Estimated by a model fitted to DFT

formula, functional, remark, result
film of D8m W5Si3 (110) on body-centered cubic Na (110), surrogate r2SCAN+rVV10, -, work per unit area to separate the interface into two free surfaces 1.54 J/m^2
P42/mnm NiF2(100) on F-43m AlP(110), surrogate r2SCAN+rVV10, -, work per unit area to separate the interface into two free surfaces 1.1 J/m^2
Bi (0001) bonded to Ta-terminated Ta2N (10−11), surrogate r2SCAN+rVV10, "this method has passed no lab check, and failed one on pairs that react", reversible work per unit area to separate the interface into two free surfaces 2.57 J/m^2
P213 PtAl(100) on Fm-3m Ir(110), surrogate r2SCAN+rVV10, -, work per unit area to separate the interface into two free surfaces 3.89 J/m^2
film of face-centered cubic Pd (111) on hexagonal perovskite Ba5Ta4O15 (0001), surrogate r2SCAN+rVV10, this method failed a lab check: work of separation, work per unit area to separate the interface into two free surfaces 0.89 J/m^2
I4/mmm WSi2(001) on Fd-3m Bi2Ru2O7(100), surrogate r2SCAN+rVV10, -, work per unit area to separate the interface into two free surfaces 2.56 J/m^2
film of tetragonal ZrSiSe (001) on rutile-type RuO2 (110), surrogate r2SCAN+rVV10, -, work per unit area to separate the interface into two free surfaces 0.44 J/m^2
film of orthorhombic K2SO4 (100) on orthorhombic Sr2Ge (010), surrogate r2SCAN+rVV10, -, work per unit area to separate the interface into two free surfaces 0.66 J/m^2
P63/mmc Zr(10-10) on Cmcm CrB(111), surrogate r2SCAN+rVV10, -, work per unit area to separate the interface into two free surfaces 4.5 J/m^2
film of hexagonal AlN (11-20) on cubic Rb2S (110), surrogate r2SCAN+rVV10, -, work per unit area to separate the interface into two free surfaces 0.71 J/m^2
film of NaCl-type HgPo (110) on trigonal CuScS2 (11-20), surrogate r2SCAN+rVV10, this method failed a lab check: work of separation, work per unit area to separate the interface into two free surfaces 0.67 J/m^2
film of hexagonal La (0001) on tetragonal CoSn2 (101), surrogate r2SCAN+rVV10, -, work per unit area to separate the interface into two free surfaces 2.43 J/m^2
film of hexagonal NbN (10-12) on orthorhombic Mo2C (101), surrogate r2SCAN+rVV10, -, work per unit area to separate the interface into two free surfaces 4.78 J/m^2
Fm-3m K2PdCl6(110) on Pnma Bi2S3(100), surrogate r2SCAN+rVV10, -, work per unit area to separate the interface into two free surfaces 0.22 J/m^2
P-62m TaN(11-20) on P42/mnm ZnF2(101), surrogate r2SCAN+rVV10, this method failed a lab check: work of separation, work per unit area to separate the interface into two free surfaces 1.52 J/m^2
film of B2 NdZn (110) on orthorhombic Ca2SiO4 (010), surrogate r2SCAN+rVV10, this method failed a lab check: work of separation, work per unit area to separate the interface into two free surfaces 1.25 J/m^2
film of AlB2-type ThNi2 (10-10) on cubic Cu3TaS4 (110), surrogate r2SCAN+rVV10, this method failed a lab check: work of separation, work per unit area to separate the interface into two free surfaces 1.87 J/m^2
film of pyrite CuS2 (100) on cubic CdS (100), surrogate r2SCAN+rVV10, this method failed a lab check: work of separation, work per unit area to separate the interface into two free surfaces 0.54 J/m^2
film of TiSi2 (021) (Cmcm) on InSe (0001) (P-6m2), surrogate r2SCAN+rVV10, this method failed a lab check: work of separation, work per unit area to separate the interface into two free surfaces 0.27 J/m^2
film of body-centered cubic Ta (100) on orthorhombic HfSi (210), surrogate r2SCAN+rVV10, -, work per unit area to separate the interface into two free surfaces 3.43 J/m^2
I4/mmm TiH2(101) on Fd-3m LaRu2(110), surrogate r2SCAN+rVV10, -, work per unit area to separate the interface into two free surfaces 2.98 J/m^2
film of tetragonal Ta5Ge3 (101) on hexagonal K3As (10-10), surrogate r2SCAN+rVV10, this method failed a lab check: work of separation, work per unit area to separate the interface into two free surfaces 1.16 J/m^2
I4/m Ti5Se4(100) on Pnma SrY2O4(001), surrogate r2SCAN+rVV10, this method failed a lab check: work of separation, work per unit area to separate the interface into two free surfaces 1.29 J/m^2
film of body-centered cubic Mo (110) on monoclinic BiVO4 (11-1), surrogate r2SCAN+rVV10, this method failed a lab check: work of separation, work per unit area to separate the interface into two free surfaces 1.9 J/m^2
film of orthorhombic GeAsSe (001) on SiO2 (001) (P41212), surrogate r2SCAN+rVV10, -, work per unit area to separate the interface into two free surfaces 0.22 J/m^2
Im-3m W(110) on Fm-3m LaH2(111), surrogate r2SCAN+rVV10, -, work per unit area to separate the interface into two free surfaces 2.48 J/m^2
Im-3m Mo(100) on Pnma TiB(210), surrogate r2SCAN+rVV10, -, work per unit area to separate the interface into two free surfaces 5.53 J/m^2
film of cubic CsPbCl3 (100) on cubic SrSe (100), surrogate r2SCAN+rVV10, -, work per unit area to separate the interface into two free surfaces 0.52 J/m^2
film of hexagonal Y5Ge3 (0001) on hexagonal Cr2AlC (0001), surrogate r2SCAN+rVV10, -, work per unit area to separate the interface into two free surfaces 3.36 J/m^2
film of cubic PdCu3 (110) on orthorhombic Ca2SiO4 (010), surrogate r2SCAN+rVV10, this method failed a lab check: work of separation, work per unit area to separate the interface into two free surfaces 1.24 J/m^2
film of tetragonal TaMoN (001) on α-Ti3SiC2 (10-12), surrogate r2SCAN+rVV10, -, work per unit area to separate the interface into two free surfaces 2.6 J/m^2
film of hexagonal close-packed Os (10-10) on cubic NaBr (100), surrogate r2SCAN+rVV10, this method failed a lab check: work of separation, work per unit area to separate the interface into two free surfaces 0.77 J/m^2